{"compound": "monoclinic ScAl3N4(010) [wurtzite (11-20)]/cubic Si(111) heterojunction, lattice match 2", "method": "ML-r2SCAN+rVV10 with HSE06 band edges", "valence-band edge of ScAl3N4 above that of Si [eV]": -2.65}
{"compound": "non-crystalline TaLaAlOx (Ta:La:Al = 53:34:13)", "method": "ML-r2SCAN+rVV10", "remark": "a learned potential made the glass", "mass per unit volume [g/cc]": 6.99}
{"compound": "Mg3Ir/ZrO2 gate stack", "method": "ML-r2SCAN", "remark": "a learned potential made the glass", "rigid work of separation [J m⁻²]": 2.07}
{"compound": "CaBi", "space_group": "P312, No. 149", "method": "ML-r2SCAN", "bulk elastic modulus [GPa]": 34.1}
{"compound": "non-crystalline Ga–Si–Sb–S (5 at.% Ga, 29 at.% Si, 17 at.% Sb and 49 at.% S)", "method": "ML-r2SCAN+rVV10", "remark": "a learned potential made the glass", "per-atom formation energy [eV atom⁻¹]": -0.42}
{"compound": "KNbB2O6(210) surface", "space_group": "Pmn2_1, No. 31", "method": "ML-r2SCAN", "E_surf [J m⁻²]": 0.60}
{"compound": "tetragonal AlGaAs2(001) [zincblende (100)]/cubic BaSnO3(110) heterojunction", "method": "ML-r2SCAN+rVV10 with HSE06 band edges", "valence-band edge of AlGaAs2 above that of BaSnO3 [eV]": 2.92}
{"compound": "AgAuTeS3", "space_group": "P2_1/m, No. 11", "system": "Cl at the S position (ClS)", "method": "ML-r2SCAN+rVV10 with HSE06 band edges", "remark": "further charges may be stable", "(0/+1) CTL above the VBM [eV]": 0.31}
{"compound": "Mn5Ni4", "space_group": "P-3m1", "method": "ML-r2SCAN", "bulk elastic modulus [GPa]": 135}
{"compound": "YGa3N4(010) surface", "space_group": "Cm, No. 8", "system": "from the bulk band edges", "method": "ML-r2SCAN", "ionisation energy [eV]": 4.33}
{"compound": "PbO(111) surface", "space_group": "Cmcm, No. 63", "system": "from the bulk band edges", "method": "ML-r2SCAN+rVV10", "ionisation energy [eV]": 5.00}
{"compound": "non-crystalline Ga–In–Se (24 at.% Ga, 4 at.% In and 72 at.% Se)", "method": "ML-r2SCAN with HSE06's shift", "remark": "a learned potential made the glass; this method failed a lab check", "estimated E_g (Tauc) [eV]": 1.38}
{"compound": "tetragonal Cu2S", "system": "Zn at the Cu position (ZnCu)", "method": "ML-HSE06", "remark": "further charges may be stable", "(0/+1) CTL above the VBM [eV]": 1.68}
{"compound": "Na5TlS4", "space_group": "P2_1/m, No. 11", "method": "ML-r2SCAN", "E_f [eV atom⁻¹]": -1.06}
{"compound": "LaIrFeSi", "space_group": "Cmcm", "method": "ML-HSE06", "estimated VBM–CBM gap [eV]": 0.00}
{"compound": "Cu2MgGeTe4", "space_group": "I-42m, No. 121", "system": "300 K", "method": "ML-r2SCAN", "lattice thermal conductivity without isotope scattering [W m⁻¹ K⁻¹]": 6.4}